| Formula | Space group | System | Theory | Remark | Ionization potential (IP) [eV] |
|---|---|---|---|---|---|
| B4 O12 Sc3 Y1 | P-1 | (1-12)-oriented surface, from the bulk band edges | ML-DFT-HSE06 | - | 8.1 |
| Ac1 Bi1 O3 | R-3 | (10-14)-oriented surface, from the bulk band edges | ML-DFT-HSE06 | - | 5.3 |
| Y2CuFeO6 | P21/c | (010) surface, from the bulk band edges | ML-DFT-HSE06 | - | 6.6 |
| B6 Mg4 O12 S1 | I-43m | (211)-oriented surface, from the bulk band edges | ML-DFT-HSE06 | - | 8.3 |
| Cs2 Hf6 O13 | C2/m | (110)-oriented surface, from the bulk band edges | ML-DFT-HSE06 | - | 6.3 |
| B1 Fe4 O16 Sb3 Sr1 | P2_1/c | (10-2)-oriented surface, from the bulk band edges | ML-DFT-HSE06 | - | 7.8 |
| C1 Si31 | I-43m | (100)-oriented surface, from the bulk band edges | ML-DFT-r2SCAN | - | 5.0 |
| Rb3Ta5O14 | P-62m | (0001) surface, from the bulk band edges | ML-DFT-r2SCAN | - | 5.7 |
| K1 O8 Re2 Tl1 | P1 | (121)-oriented surface, from the bulk band edges | ML-DFT-r2SCAN | - | 7.5 |
| Hf2TiO6 | Pbcn | (112) surface, from the bulk band edges | ML-DFT-r2SCAN | - | 7.5 |
| RbNiF3 | R-3m | (01-12) surface, from the bulk band edges | ML-DFT-HSE06 | - | 7.2 |
| Cl6 Cs2 Mn1 Pb1 | Fm-3m | (211)-oriented surface, from the bulk band edges | ML-DFT-HSE06 | - | 6.7 |
| Ag2 H8 N4 P12 | P2_1/c | (010)-oriented surface, from the bulk band edges | ML-DFT-HSE06 | - | 5.3 |
| Ca2 F1 O3 Rh1 | P4/nmm | (101)-oriented surface, from the bulk band edges | ML-r2SCAN+U | - | 4.0 |
| Al2 O7 Pr2 Sr1 | I4/mmm | (103)-oriented surface, from the bulk band edges | ML-DFT-HSE06 | 4f levels left out | 5.8 |
| Ge11 Ir1 O48 Sb1 Si11 | C2/m | (100)-oriented surface, from the bulk band edges | ML-DFT-r2SCAN | - | 6.7 |